Surrogate-model predictions

With ML-estimated r²SCAN+rVV10, we obtain for the Ti(10-11)/FePt(001) interface a work of separation W_sep of 6.28 J m-2.
Calculations on the CaSe(100)/BaTe3(001) interface with ML-estimated r²SCAN+rVV10 yield a work of separation W_sep of 0.27 J m-2.
With ML-estimated r²SCAN+rVV10, we obtain for the CdZnTe2(100) [zincblende (110)]/Li2Te(110) interface a work of separation W_sep of 0.76 J m-2.
Calculations on the RbHoSe2(11-20)/RbTmS2(0001) interface with ML-estimated r²SCAN+rVV10 yield a work of separation W_sep of 0.28 J m-2.